Surrogate-model predictions

## Cmcm TaB (010) grown on P4/mmm TlAlF4 (001)
surrogate r2SCAN+rVV10 results
remark: this method failed a lab check: work of separation
work of separation W_sep: 0.7 J/m²

## B-terminated ScB2 (11−21) with a Cu (111) overlayer
surrogate r2SCAN+rVV10 results
remark: this method has passed no lab check, and failed one on pairs that react
work of separation W_sep: 3.7 J/m²

## P21/m HfSe3 (001) grown on P63/mmc Na3Sb (0001)
surrogate r2SCAN+rVV10 results
work of separation W_sep: 0.6 J/m²

## Pm-3m HoRh (111) grown on P6/mmm HfB2 (10-11)
surrogate r2SCAN+rVV10 results
work of separation W_sep: 3.6 J/m²

## Fm-3m LaSe(100) on Pm-3m TiRu(110)
surrogate r2SCAN+rVV10 results
work of separation W_sep: 2.3 J/m²

## P6/mmm YB2 (10-11) grown on P42/mmc PtS (101)
surrogate r2SCAN+rVV10 results
remark: this method failed a lab check: work of separation
work of separation W_sep: 2.7 J/m²

## P4/mbm YB4(100) on Fm-3m Li2Se(111)
surrogate r2SCAN+rVV10 results
remark: this method failed a lab check: work of separation
work of separation W_sep: 1.1 J/m²

## Pm-3n V3Sb (110) grown on Fm-3m ZrO2 (110)
surrogate r2SCAN+rVV10 results
remark: this method failed a lab check: work of separation
work of separation W_sep: 3.1 J/m²

## Fm-3m Cu(110) on R-3m KPrS2(10-14)
surrogate r2SCAN+rVV10 results
remark: this method failed a lab check: work of separation
work of separation W_sep: 1 J/m²

## Pnma SrSnO3 (010) grown on F-43m GaAs (100)
surrogate r2SCAN+rVV10 results
work of separation W_sep: 1.5 J/m²

## P6222 NbGe2 (10-10) grown on F-43m BeTe (110)
surrogate r2SCAN+rVV10 results
remark: this method failed a lab check: work of separation
work of separation W_sep: 1.2 J/m²

## P63/mmc NiSb (10-10) grown on P63/mmc TlInS2 (0001)
surrogate r2SCAN+rVV10 results
remark: this method failed a lab check: work of separation
work of separation W_sep: 0.5 J/m²

## P21/c Pt5Se4(001) on Fm-3m Ir(111)
surrogate r2SCAN+rVV10 results
work of separation W_sep: 2.3 J/m²

## Fm-3m KH(100) on P-4m2 HgCdTe2(001) [zincblende (100)]
surrogate r2SCAN+rVV10 results
work of separation W_sep: 0.5 J/m²

## Pm-3m FeNi3 (111) grown on Fd-3m MgCu2 (111)
surrogate r2SCAN+rVV10 results
work of separation W_sep: 3.8 J/m²

## F-43m ZnS(110) on R-3m GeSb2Te4(0001)
surrogate r2SCAN+rVV10 results
work of separation W_sep: 0.3 J/m²

## Pm-3n Nb3Au (100) grown on R-3m KErS2 (10-14)
surrogate r2SCAN+rVV10 results
remark: this method failed a lab check: work of separation
work of separation W_sep: 1.3 J/m²

## I4/mmm Gd2BiO2(001) on Pm-3m TlCl(100)
surrogate r2SCAN+rVV10 results
remark: this method failed a lab check: work of separation
work of separation W_sep: 1 J/m²

## R-3m PtCoO2 (01-12) grown on Pbcn V2C (111)
surrogate r2SCAN+rVV10 results
work of separation W_sep: 3.7 J/m²

## Cmcm Pd3S (110) grown on Pm-3m FeNi3 (100)
surrogate r2SCAN+rVV10 results
work of separation W_sep: 3.7 J/m²

## Cmcm Zr3AlN (021) grown on Fd-3m Ti2C (100)
surrogate r2SCAN+rVV10 results
work of separation W_sep: 3.4 J/m²

## P63/mmc Hf(0001) on P42/mnm MoO2(101)
surrogate r2SCAN+rVV10 results
work of separation W_sep: 4.6 J/m²

## B-terminated ScB2 (0001) with a Pt3Sn (111) overlayer
surrogate r2SCAN+rVV10 results
remark: this method has passed no lab check, and failed one on pairs that react
work of separation W_sep: 3.7 J/m²

## P63/mmc Hf (0001) grown on R-3m NaErS2 (10-14)
surrogate r2SCAN+rVV10 results
remark: this method failed a lab check: work of separation
work of separation W_sep: 1.6 J/m²

## Pnnm NiSb2(010) on Fm-3m Rb2Te(111)
surrogate r2SCAN+rVV10 results
remark: this method failed a lab check: work of separation
work of separation W_sep: 0.4 J/m²

## Im-3m W(100) on Fm-3m Ir2P(100)
surrogate r2SCAN+rVV10 results
work of separation W_sep: 6.4 J/m²

## F-43m GaAs(100) on R-3m Ca2AsI(10-14)
surrogate r2SCAN+rVV10 results
work of separation W_sep: 0.7 J/m²

## P4/mbm V3B2(100) on Pm-3m CsCl(110)
surrogate r2SCAN+rVV10 results
remark: this method failed a lab check: work of separation
work of separation W_sep: 1.1 J/m²

## P4/mbm Hf3Si2 (110) grown on R-3 CaSnO3 (0001)
surrogate r2SCAN+rVV10 results
remark: this method failed a lab check: work of separation
work of separation W_sep: 1.1 J/m²

## Pmn21 WTe2 (001) grown on P-6m2 MoP (10-10)
surrogate r2SCAN+rVV10 results
work of separation W_sep: 0.5 J/m²

## Pnma TiB (001) grown on Cmce Ba2PdF6 (100)
surrogate r2SCAN+rVV10 results
remark: this method failed a lab check: work of separation
work of separation W_sep: 2.4 J/m²

## Pm-3m NbIr3 (110) grown on P-43m Cu3NbSe4 (110)
surrogate r2SCAN+rVV10 results
remark: this method failed a lab check: work of separation
work of separation W_sep: 2.3 J/m²